Formula, Space group, System, Theory, 100 × τ_4ph⁻¹/τ_total⁻¹ for heat-carrying modes
Ba₃SrVO₆ (barium strontium vanadium oxide), R3̄c, 300 K, ML-r²SCAN, 5.16
RbNa₂AuO₂ (rubidium sodium gold oxide), Pnnm, 300 K, ML-r²SCAN, 14.9
dipotassium magnesium dicarbonate, R3̄m, 300 K, ML-r²SCAN, 30.4
Eu₁₂GeO₂₀, I23, 300 K, ML-r²SCAN, 6.9
Al₃Re₃Si₂O₁₉, C2/m, 300 K, ML-r²SCAN, 17.7
B6AsP5, P3m1, at 300 K, ML-r2SCAN+rVV10, 2.62
SrPuO₄ (strontium plutonium oxide), C2/m, 300 K, ML-r2SCAN+U, 5.07
Mg₅GeP₂N₈, Pna2₁, 300 K, ML-r²SCAN, 2.43
Cu₂WO₄ (copper tungsten oxide), I4̄2m, 300 K, ML-r2SCAN+rVV10, 28.3
tritin tetranitride, Fd3̄m, 300 K, ML-r²SCAN, 2.83
NaDyS₂ (sodium dysprosium sulfide), R3̄m, 300 K, ML-r²SCAN, 10.3
ZnNiWO₅ (zinc nickel tungsten oxide), R3̄m, 300 K, ML-r2SCAN+U, 10.7
HfPbS₄ (hafnium lead sulfide), I2₁2₁2₁, 300 K, ML-r2SCAN+rVV10, 9.0
Fe₃NbO₇ (iron niobium oxide), C222₁, 300 K, ML-r²SCAN, 18.3
ordered Cd₀.₅Zn₀.₅S, Pna2₁, 300 K, ML-r2SCAN+rVV10, 17.4
Na₄Zn₂Si₃O₁₀, C2/c, 300 K, ML-r²SCAN, 16.3
MnSiO₄, C2/m, 300 K, ML-r2SCAN+rVV10, 2.61
ordered Cs₀.₅Rb₀.₅ZnH₃, P4̄, 300 K, ML-r²SCAN, 20.2
Sr4CuPtRhO7, P21/c, at 300 K, ML-r2SCAN+U, 5.72
InScTeO₆, P3̄1c, 300 K, ML-r²SCAN, 3.30
Sn₃O₂F₄, P4₂/mnm, 300 K, ML-r2SCAN+U, 13.1
CuFeO2, R-3m, at 300 K, ML-r2SCAN+U, 17.4
SrBAsO, P6₃mc, 300 K, ML-r²SCAN, 8.5
SrSiSeO6, P312, at 300 K, ML-r²SCAN, 3.86